A fitted model's guesses for materials that may not exist (not simulated directly).

## Ti4CrTe2 in I4/mcm
ML-r2SCAN results
absorptive part of the interband relative permittivity at 0.75 eV: 27.7

## Y-Pt-Ga compound YPt₄Ga₃ in #166
ML-r2SCAN results
absorptive part of the interband relative permittivity at 0.75 eV: 45.3

## scandium titanium phosphide ScTi₄P₅ in #15
ML-r2SCAN+rVV10 results
absorptive part of the interband relative permittivity at 0.75 eV: 26.1

## Pd-Rh-Al compound Pd₉Rh₂Al in #123
ML-r2SCAN results
absorptive part of the interband relative permittivity at 0.75 eV: 84

## Li-Pu-Bi compound LiPuBi in #62
ML-r2SCAN results
absorptive part of the interband relative permittivity at 0.75 eV: 14.8

## Ba3Pt2Ge4 in C2/m
ML-r2SCAN results
absorptive part of the interband relative permittivity at 0.75 eV: 22.1

## Sc-Ag-In compound ScAg₂In₄ in #123
ML-r2SCAN results
absorptive part of the interband relative permittivity at 0.75 eV: 34.0

## strontium gold silicide SrAu₂Si in #63
ML-r2SCAN results
absorptive part of the interband relative permittivity at 0.75 eV: 28.5

## La₆CN₂F₃ in #12
ML-r2SCAN results
absorptive part of the interband relative permittivity at 0.75 eV: 21.4

## TiBi3 in Pmmn
ML-r2SCAN results
absorptive part of the interband relative permittivity at 0.75 eV: 41.2

## gallium platinum boride Ga₄Pt₂B in #1
ML-r2SCAN results
absorptive part of the interband relative permittivity at 0.75 eV: 41.3

## Mn3GeN in Pnma
ML-r2SCAN results
absorptive part of the interband relative permittivity at 0.75 eV: 39.5

## Hf-Ir-Zn-Sn compound HfIr₄Zn₂Sn in #123
ML-r2SCAN results
absorptive part of the interband relative permittivity at 0.75 eV: 31.7

## PdIrCu₄Ga₄Ba₂ in #166
ML-r2SCAN results
absorptive part of the interband relative permittivity at 0.75 eV: 44.2

## gallium germanide GaGe₂ in #12
ML-r2SCAN+rVV10 results
absorptive part of the interband relative permittivity at 0.75 eV: 5.2

## Sc-Ir-In compound Sc₄IrIn in #216
ML-r2SCAN results
absorptive part of the interband relative permittivity at 0.75 eV: 47.6

## Y2ZnN in Cmcm
ML-r2SCAN results
absorptive part of the interband relative permittivity at 0.75 eV: 28.4

## Hf2Fe5 in P4/mbm
ML-r2SCAN results
absorptive part of the interband relative permittivity at 0.75 eV: 53

## Sn-W-Ni compound SnWNi₆ in #123
ML-r2SCAN results
absorptive part of the interband relative permittivity at 0.75 eV: 45.7

## CuCdTlY₂Ca in #123
ML-r2SCAN results
absorptive part of the interband relative permittivity at 0.75 eV: 40.7

## Tb₄C₂SbS in #187
ML-r2SCAN results
absorptive part of the interband relative permittivity at 0.75 eV: 12.9

## Zr18TaGa3Ge12 in C2/c
ML-r2SCAN results
absorptive part of the interband relative permittivity at 0.75 eV: 35.7

## palladium germanide PdGe₄ in #125
ML-r2SCAN results
absorptive part of the interband relative permittivity at 0.75 eV: 77

## rhodium cobalt antimonide Rh₂CoSb in #139
ML-r2SCAN results
absorptive part of the interband relative permittivity at 0.75 eV: 13.6

## Sr2FeZnGe2 in P-6m2
ML-r2SCAN results
absorptive part of the interband relative permittivity at 0.75 eV: 11.9

## Cu₄SbSe₅ in #87
ML-r2SCAN results
absorptive part of the interband relative permittivity at 0.75 eV: 33.0

## Sr4Au2Ga in R-3m
ML-r2SCAN results
absorptive part of the interband relative permittivity at 0.75 eV: 50.6

## scandium iridium silicide ScIrSi in #189
ML-r2SCAN results
absorptive part of the interband relative permittivity at 0.75 eV: 15.6

## SrPd2Mn5 in Immm
ML-r2SCAN results
absorptive part of the interband relative permittivity at 0.75 eV: 36.6

## Zr₄Br₂CN in #107
ML-r2SCAN results
absorptive part of the interband relative permittivity at 0.75 eV: 22.9

## Al-Sn-Bi compound AlSn₂Bi in #2
ML-r2SCAN+rVV10 results
absorptive part of the interband relative permittivity at 0.75 eV: 66

## Ga₄Zn₄LaCa₂Ba in #121
ML-r2SCAN results
absorptive part of the interband relative permittivity at 0.75 eV: 36.5